ML estimates for real and hypothetical materials (not calculations).

## LiCoF4 (space group P21/c), (001) surface, from the bulk band edges
ML-r²SCAN+U results
ionization potential: 9.49 eV

## Ge$_4$Ni$_5$PSn$_2$Sr$_2$ (space group P2$_1$/c, no. 14), (110)-oriented surface
ML-r²SCAN results
adsorption energy of H by r2SCAN: -0.32 eV

## MgS$_3$TeZn$_3$ (space group Pmn2$_1$, no. 31), (120)-oriented surface, from the bulk band edges
ML-HSE06 results
ionization potential: 6.35 eV

## Ca$_4$MnN$_8$Ta$_3$ (space group R-3m, no. 166), (11-20)-oriented surface
ML-r²SCAN results
surface energy: 1.17 J/m2